# Properties predicted by machine learning for real and hypothetical materials

When ZrO2-Y2O3-Al2O3 glass (19.5 mol% Y2O3 and 10.4 mol% Al2O3, balance ZrO2) is calculated with ML-r²SCAN with HSE06's shift (remark: a learned potential made the glass; this method failed a lab check), the predicted Tauc band gap is 5.3 eV.
When Se92Si8 glass is calculated with ML-r²SCAN with HSE06's shift (remark: a learned potential made the glass; this method failed a lab check), the predicted Tauc band gap is 1.5 eV.
When TiO2-ZrO2-Ta2O5 glass (34.8 mol% ZrO2 and 8.7 mol% Ta2O5, balance TiO2) is calculated with ML-r²SCAN with HSE06's shift (remark: a learned potential made the glass; this method failed a lab check), the predicted Tauc band gap is 4.2 eV.
When SnO2-In2O3-Ga2O3-SiO2 glass (23.1 mol% In2O3, 16.8 mol% Ga2O3 and 4.2 mol% SiO2, balance SnO2) is calculated with ML-r²SCAN with HSE06's shift (remark: a learned potential made the glass; this method failed a lab check), the predicted Tauc band gap is 2.4 eV.
We ran ML-r²SCAN with HSE06's shift on amorphous Si54Lu32Hf14 oxide (remark: a learned potential made the glass; this method failed a lab check) and found that its predicted Tauc band gap is 6.1 eV.
We ran ML-r²SCAN with HSE06's shift on amorphous Zn68B32 oxynitride with 24% N (remark: a learned potential made the glass; this method failed a lab check) and found that its predicted Tauc band gap is 3.0 eV.
We ran ML-r²SCAN with HSE06's shift on Ag55Te33Ge12 glass (remark: a learned potential made the glass; this method failed a lab check) and found that its predicted Tauc band gap is 0.9 eV.
When Se45Si34Ge21 glass is calculated with ML-r²SCAN with HSE06's shift (remark: a learned potential made the glass; this method failed a lab check), the predicted Tauc band gap is 1.3 eV.
When Se80Ge12Sb8 glass is calculated with ML-r²SCAN with HSE06's shift (remark: a learned potential made the glass; this method failed a lab check), the predicted Tauc band gap is 1.5 eV.
We ran ML-r²SCAN with HSE06's shift on P42Te30In17Se11 glass (remark: a learned potential made the glass; this method failed a lab check) and found that its predicted Tauc band gap is 0.9 eV.
We ran ML-r²SCAN with HSE06's shift on Al0.8B0.2O0.61N0.59 glass (remark: a learned potential made the glass; this method failed a lab check) and found that its predicted Tauc band gap is 4.6 eV.
We ran ML-r²SCAN with HSE06's shift on ZrO2-PbO-Al2O3 glass (34.9 mol% PbO and 2.6 mol% Al2O3, balance ZrO2) (remark: a learned potential made the glass; this method failed a lab check) and found that its predicted Tauc band gap is 3.6 eV.
When Ga0.84Al0.16O1.5 glass is calculated with ML-r²SCAN with HSE06's shift (remark: a learned potential made the glass; this method failed a lab check), the predicted Tauc band gap is 3.5 eV.
When amorphous Sb28Ge11S35Se26 is calculated with ML-r²SCAN with HSE06's shift (remark: a learned potential made the glass; this method failed a lab check), the predicted Tauc band gap is 1.8 eV.
When amorphous Hf51Ti30Ta19 oxide is calculated with ML-r²SCAN with HSE06's shift (remark: a learned potential made the glass; this method failed a lab check), the predicted Tauc band gap is 4.3 eV.
We ran ML-r²SCAN with HSE06's shift on Hf0.74Ge0.15Ti0.11O2 glass (remark: a learned potential made the glass; this method failed a lab check) and found that its predicted Tauc band gap is 4.5 eV.
When Zr0.39Al0.38Y0.17Hf0.06O1.43N0.2 glass is calculated with ML-r²SCAN with HSE06's shift (remark: a learned potential made the glass; this method failed a lab check), the predicted Tauc band gap is 4.3 eV.
We ran ML-r²SCAN with HSE06's shift on amorphous Zr63Si37 oxide (remark: a learned potential made the glass; this method failed a lab check) and found that its predicted Tauc band gap is 5.4 eV.
When a-Si-Al-Ti-O-N (cation ratio Si:Al:Ti = 62:32:6, N/(N+O) = 0.58) is calculated with ML-r²SCAN with HSE06's shift (remark: a learned potential made the glass; this method failed a lab check), the predicted Tauc band gap is 3.7 eV.
When amorphous B47Mo29Mg24 oxide is calculated with ML-r²SCAN with HSE06's shift (remark: a learned potential made the glass; this method failed a lab check), the predicted Tauc band gap is 4.3 eV.
We ran ML-r²SCAN with HSE06's shift on TiO2-CaO-Al2O3 glass (43.9 mol% CaO and 7 mol% Al2O3, balance TiO2) (remark: a learned potential made the glass; this method failed a lab check) and found that its predicted Tauc band gap is 4.6 eV.
When amorphous In17Sn13Se70 is calculated with ML-r²SCAN with HSE06's shift (remark: a learned potential made the glass; this method failed a lab check), the predicted Tauc band gap is 1.1 eV.
When Al0.93Hf0.07O1.42N0.07 glass is calculated with ML-r²SCAN with HSE06's shift (remark: a learned potential made the glass; this method failed a lab check), the predicted Tauc band gap is 5.5 eV.
When Hf0.87Al0.07Si0.06O0.79N0.79 glass is calculated with ML-r²SCAN with HSE06's shift (remark: a learned potential made the glass; this method failed a lab check), the predicted Tauc band gap is 3.3 eV.